# Predictions of a model fitted to DFT for possibly hypothetical materials (not simulated directly)

* CoSnGe (Cmce): ML-DFT (r2SCAN) estimated energy band gap 0.0 eV
* tetragonal CuInS$_2$(110) with a cubic KMgF$_3$(100) overlayer: ML-r2SCAN+rVV10 with HSE06 band edges valence band step from CuInS$_2$ to KMgF$_3$ -4.5 eV
* amorphous Ta$_{0.71}$Ti$_{0.2}$Bi$_{0.09}$O$_{2.31}$: ML-DFT (r2SCAN) (remark: a learned potential made the glass) low-frequency dielectric constant 22
* Na$_4$Zr$_6$Ni$_8$N (P3): ML-DFT (r2SCAN) estimated energy band gap 0.0 eV
* Y3WO6(BO3) (P63), (11-20) surface, from the bulk band edges: ML-hybrid DFT (HSE06) ionization energy 6.6 eV
* AuSbSe$_4$ (C2/m): ML-r2SCAN+rVV10 (remark: without LO-TO splitting) highest optical phonon frequency at Γ 231 1/cm
* MgS0.875Te0.125/GaAs0.5Sb0.5 on AlAs0.25Sb0.75(001): ML-HSE06+SOC (remark: this method failed a lab check) valence band step from GaAs$_{0.5}$Sb$_{0.5}$ to MgS$_{0.875}$Te$_{0.125}$ -1.9 eV
* orthorhombic NdNi2CuZn2 (Cmmm): ML-DFT (r2SCAN) room-temperature resistivity 15 μΩ-cm
* CuZr$_7$O$_{16}$ (P1): ML-DFT (r2SCAN) static relative permittivity 26
* RbIn$_2$AgTe$_2$S$_2$ (C2/c): ML-DFT (r2SCAN) compression modulus 23 GPa
* BaMoS$_4$ (I4$_1$/a), Mo-on-S antisite: ML-hybrid DFT (HSE06) (remark: further charges may be stable) ε(+/0) − E$_v$ 1.5 eV
* cubic PbCe7O16 (Fm-3m): ML-hybrid DFT (HSE06) estimated energy band gap 3.1 eV